{"compound": "Cd4TeSe2S", "space_group": "No. 121", "method": "ML-r2SCAN+rVV10 and r2SCAN", "effective d_33 along the optimum direction [pC/N]": 5.3}
{"compound": "NiFeBO4", "space_group": "No. 91", "method": "ML-r2SCAN+U and HSE06", "effective d_33 along the optimum direction [pC/N]": 0.3}
{"compound": "Tl2HgSnTe4", "space_group": "No. 121", "method": "ML-r2SCAN+rVV10 and r2SCAN", "effective d_33 along the optimum direction [pC/N]": 7.0}
{"compound": "YAlIn2O6", "space_group": "No. 8", "method": "ML-r2SCAN", "effective d_33 along the optimum direction [pC/N]": 5.9}
{"compound": "ZnInGaTe3Se", "space_group": "P1", "method": "ML-r2SCAN+rVV10 and r2SCAN", "effective d_33 along the optimum direction [pC/N]": 3.1}
{"compound": "Sr2PrNbMo2WN10", "space_group": "No. 160", "method": "ML-r2SCAN", "effective d_33 along the optimum direction [pC/N]": 17.4}
{"compound": "MgB2O4", "space_group": "P4122", "method": "ML-r2SCAN", "effective d_33 along the optimum direction [pC/N]": 0.2}
{"compound": "CdInPO", "space_group": "R3m", "method": "ML-r2SCAN", "effective d_33 along the optimum direction [pC/N]": 7.6}